# A fitted model's guesses for real and hypothetical materials (not first-principles results)

Formula & Space group & Functional & Electronic permittivity \\
\hline
CaHfTeO6 & P312 & ML-HSE & 3.32 \\
CrTiMgO$_{6}$ & P-31c & ML-HSE & 6.35 \\
SrRa$_{2}$Si$_{9}$O$_{21}$ & P6$_{4}$22 & ML-HSE & 2.62 \\
Ag2GeF6 & P21/c & ML-HSE & 2.23 \\